ML estimates for possibly hypothetical materials.

Task: estimate the ML-r²SCANh result for NaAlSe2 (C2/c).
Answer: predicted band gap 3.8 eV